Q: What does ML-r2SCAN give for crystalline Pd on amorphous Al2O3 with 7 O/nm² between them (remark: a learned potential made the glass)?
A: The work of adhesion W_ad for rigid separation is 1.46 J m-2.

Q: What does ML-r2SCAN give for a film of crystalline AlOs on a-ZrO₂, interfacial oxygen 2 nm⁻² (remark: a learned potential made the glass)?
A: The work of adhesion W_ad for rigid separation is 3.24 J m-2.

Q: What does ML-r2SCAN give for crystalline Hf3Nb on amorphous HfSiO4 (remark: a learned potential made the glass)?
A: The work of adhesion W_ad for rigid separation is 3.16 J m-2.

Q: What does ML-r2SCAN give for a film of W₃Ni on a-SiO₂ (remark: a learned potential made the glass)?
A: The work of adhesion W_ad for rigid separation is 1.46 J m-2.

Q: What does ML-r2SCAN give for a film of Sr₃Ru on a-HfO₂, interfacial oxygen 2 nm⁻² (remark: a learned potential made the glass)?
A: The work of adhesion W_ad for rigid separation is 2.72 J m-2.

Q: What does ML-r2SCAN give for a film of largely disordered CrMg on a-Al₂O₃, interfacial oxygen 4.5 nm⁻² (remark: a learned potential made the glass)?
A: The work of adhesion W_ad for rigid separation is 2.73 J m-2.

Task: estimate the ML-r2SCAN result for a film of largely disordered RhCd on a-ZrO₂ (remark: a learned potential made the glass).
Answer: work of adhesion W_ad for rigid separation 1.28 J m-2

Task: estimate the ML-r2SCAN result for a film of crystalline Hf₃MoN₄ on a-HfO₂, interfacial oxygen 2 nm⁻² (remark: a learned potential made the glass).
Answer: work of adhesion W_ad for rigid separation 4.59 J m-2

Q: What does ML-r2SCAN give for a film of Ba₃Zr on a-ZrO₂, interfacial oxygen 2 nm⁻² (remark: a learned potential made the glass)?
A: The work of adhesion W_ad for rigid separation is 3.34 J m-2.

Task: estimate the ML-r2SCAN result for a film of Ti₃Ca on a-HfO₂ (remark: a learned potential made the glass).
Answer: work of adhesion W_ad for rigid separation 3.22 J m-2

Task: estimate the ML-r2SCAN result for a film of crystalline Nb₃WC₄ on a-ZrO₂ (remark: a learned potential made the glass).
Answer: work of adhesion W_ad for rigid separation 1.68 J m-2

Task: estimate the ML-r2SCAN result for a film of Pt₃Ir on a-SiO₂ (remark: a learned potential made the glass).
Answer: work of adhesion W_ad for rigid separation 0.41 J m-2

Q: What does ML-r2SCAN give for a film of Be₃Zr on a-HfO₂ (remark: a learned potential made the glass)?
A: The work of adhesion W_ad for rigid separation is 3.42 J m-2.

Q: What does ML-r2SCAN give for a film of Mo₃Ta on a-HfO₂ (remark: a learned potential made the glass)?
A: The work of adhesion W_ad for rigid separation is 2.88 J m-2.

Q: What does ML-r2SCAN give for crystalline WZrN2 on amorphous HfO2 with 7 O/nm² between them (remark: a learned potential made the glass)?
A: The work of adhesion W_ad for rigid separation is 4.11 J m-2.

Task: estimate the ML-r2SCAN result for a film of crystalline Hf₃YC₄ on a-HfO₂, interfacial oxygen 7 nm⁻² (remark: a learned potential made the glass).
Answer: work of adhesion W_ad for rigid separation 2.73 J m-2

Q: What does ML-r2SCAN give for Sn3W on amorphous SiO2 (remark: a learned potential made the glass)?
A: The work of adhesion W_ad for rigid separation is 0.05 J m-2.

Q: What does ML-r2SCAN give for a film of Lu₃W on a-ZrO₂ (remark: a learned potential made the glass)?
A: The work of adhesion W_ad for rigid separation is 4.48 J m-2.

Task: estimate the ML-r2SCAN result for a film of crystalline Ni₃Sc on a-HfO₂ (remark: a learned potential made the glass).
Answer: work of adhesion W_ad for rigid separation 3.50 J m-2

Task: estimate the ML-r2SCAN result for a film of crystalline Hf₃TiN₄ on a-Al₂O₃, interfacial oxygen 2 nm⁻² (remark: a learned potential made the glass).
Answer: work of adhesion W_ad for rigid separation 3.69 J m-2

Task: estimate the ML-r2SCAN result for a film of Au₃Ba on a-Al₂O₃ (remark: a learned potential made the glass).
Answer: work of adhesion W_ad for rigid separation 1.22 J m-2

Task: estimate the ML-r2SCAN result for a film of largely disordered NiPb on a-Al₂O₃ (remark: a learned potential made the glass).
Answer: work of adhesion W_ad for rigid separation 0.30 J m-2

Task: estimate the ML-r2SCAN result for a film of SbSr on a-SiO₂ (remark: a learned potential made the glass).
Answer: work of adhesion W_ad for rigid separation 1.34 J m-2

Q: What does ML-r2SCAN give for a film of crystalline PbWN₂ on a-Al₂O₃ (remark: a learned potential made the glass)?
A: The work of adhesion W_ad for rigid separation is 0.94 J m-2.

Task: estimate the ML-r2SCAN result for a film of CdZr on a-HfO₂ (remark: a learned potential made the glass).
Answer: work of adhesion W_ad for rigid separation 1.76 J m-2

Q: What does ML-r2SCAN give for a film of largely disordered Y₃Rh on a-Al₂O₃, interfacial oxygen 2 nm⁻² (remark: a learned potential made the glass)?
A: The work of adhesion W_ad for rigid separation is 3.97 J m-2.

Task: estimate the ML-r2SCAN result for a film of Hf₃Tl on a-SiO₂ (remark: a learned potential made the glass).
Answer: work of adhesion W_ad for rigid separation 1.31 J m-2

Q: What does ML-r2SCAN give for a film of GaZr on a-ZrO₂ (remark: a learned potential made the glass)?
A: The work of adhesion W_ad for rigid separation is 2.73 J m-2.

Q: What does ML-r2SCAN give for In3Ti on amorphous ZrO2 (remark: a learned potential made the glass)?
A: The work of adhesion W_ad for rigid separation is 1.11 J m-2.

Q: What does ML-r2SCAN give for a film of crystalline Pd on a-HfO₂ (remark: a learned potential made the glass)?
A: The work of adhesion W_ad for rigid separation is 1.11 J m-2.

Q: What does ML-r2SCAN give for NiPb on amorphous Al2O3 with 2 O/nm² between them (remark: a learned potential made the glass)?
A: The work of adhesion W_ad for rigid separation is 0.87 J m-2.

Q: What does ML-r2SCAN give for crystalline Ir3Ag on amorphous HfSiO4 (remark: a learned potential made the glass)?
A: The work of adhesion W_ad for rigid separation is 0.78 J m-2.